Predictions of a model fitted to DFT for known or invented materials (not simulated directly).

| Formula | Symmetry | Case | Theory | Remark | Result |
|---|---|---|---|---|---|
| Zr2SiN3 | P-3m1, #164 | (10-13) facet | ML-r2SCAN | - | surface energy 0.99 J/m^2 |
| single-layer HfSe2 supported on Ta2Se | - | - | ML-r²SCAN+rVV10 | - | unrelaxed W_sep 0.38 J/m^2 |
| Ag2Pt | I4/mmm, #139 | - | ML-HSE06 | - | predicted Eg 0.00 eV |
| Pd4Ni8In15Mn2La2 | R-3m, #166 | neutral La vacancy, La-rich limit | ML-r2SCAN | - | defect formation energy 3.23 eV |
| HgK2F6 | P-3m1, #164 | antisite K on the F sublattice, optimal growth conditions for forming the defect | ML-r²SCAN with HSE06 band edges | further charges may be stable | formation energy for EF in the middle of the band gap 1.62 eV |
| rubidium tin trichloride (RbSnCl3) | Pnma, #62 | (2 1 0) facet | ML-r2SCAN | - | surface energy 0.12 J/m^2 |
| Au2RhLa6 | P21/c, #14 | (0 0 1) facet | ML-r2SCAN | - | surface energy 0.78 J/m^2 |
| MnCoSi/4H-SiC(0001) contact | - | - | ML-r²SCAN with HSE06 band edges | this method failed a lab check | electron barrier height 1.24 eV |